ML-r2SCAN+rVV10 predicts that VK2SbS5 (P2_1/m, #11) has a mean sound speed of 2.03 km/s.
ML-DFT-r2SCAN predicts that Ca10Ge6F (I-42m) has a mean sound speed of 3.33 km/s.
ML-DFT-r2SCAN gives Au2Ca2SbSi (P3m1, #156) a mean sound speed of 2.27 km/s.
ML-DFT-r2SCAN gives Cr2CeSi2 (I4/mmm, #139) a mean sound speed of 3.82 km/s.
ML-r2SCAN+rVV10 predicts that C2H8MnN10 (P2_1, #4) has a mean sound speed of 2.39 km/s.
ML-DFT-r2SCAN gives TbAgAl (P63mc) a mean sound speed of 2.60 km/s.
ML-r2SCAN+rVV10 predicts that C8H24Br2N4 (P2_1/c, #14) has a mean sound speed of 2.02 km/s.
ML-DFT-r2SCAN predicts that InMoO4F (P4/nmm) has a mean sound speed of 3.11 km/s.
ML-DFT-r2SCAN predicts that Ca10Co3Ge10Ru2 (Immm, #71) has a mean sound speed of 3.24 km/s.
ML-DFT-r2SCAN gives V4Ag7Mo (P-3m1, #164) a mean sound speed of 2.33 km/s.
ML-r2SCAN+rVV10 predicts that GaSc3Y3Te3S2 (R3m, #160) has a mean sound speed of 3.25 km/s.
ML-DFT-r2SCAN gives Si2O3 (silicon sesquioxide) (Pnma, #62) a mean sound speed of 5.03 km/s.
ML-r2SCAN+rVV10 gives Bi2La (Cmmm, #65) a mean sound speed of 1.72 km/s.
ML-DFT-r2SCAN predicts that Cr5Ni3 (Cmmm, #65) has a mean sound speed of 3.91 km/s.
ML-r2SCAN+rVV10 gives Hg5Mg5Te8S2 (P6_3/mmc, #194) a mean sound speed of 1.69 km/s.
ML-r2SCAN+rVV10 gives C6H4Li2N4 (P2_1/c, #14) a mean sound speed of 3.10 km/s.
ML-DFT-r2SCAN predicts that InPdTh (P-62m, #189) has a mean sound speed of 2.16 km/s.
ML-DFT-r2SCAN gives Sn6Ag6Sr (P-3, #147) a mean sound speed of 1.53 km/s.
ML-DFT-r2SCAN gives ordered Ca0.5Ba0.5Au2 (P4/mmm, #123) a mean sound speed of 1.48 km/s.
ML-DFT-r2SCAN predicts that ScIn2Si2 (P4/nmm) has a mean sound speed of 2.24 km/s.
ML-DFT-r2SCAN predicts that LaYGe3 (Cmcm) has a mean sound speed of 2.42 km/s.
ML-DFT-r2SCAN gives W2Nb6Ta (C2/m, #12) a mean sound speed of 2.14 km/s.
ML-r2SCAN+U predicts that Mn2TiO4 (Pnma) has a mean sound speed of 3.57 km/s.
ML-DFT-r2SCAN gives CrAuRhBa (P4mm, #99) a mean sound speed of 1.90 km/s.